compound  symmetry  theory  electrical resistivity at 300 K [μΩ-cm]
Nb3Y  Cmcm, no. 63  ML-PBEsol  68
Au2CuGa  Amm2, no. 38  ML-r²SCAN  10.6
B4Be2C5  I-4m2, no. 119  ML-r²SCAN  13.2
AlDyMn  Imma, no. 74  ML-PBEsol  65
TiRh5  P4/mmm  ML-r²SCAN  17.1
BaZn2Co2Ni  P21/m  ML-r²SCAN  49
vanadium dihydride (VH2)  I41/amd, no. 141  ML-r²SCAN  21.9
Sr5Y4In4  I4/m  ML-r²SCAN  153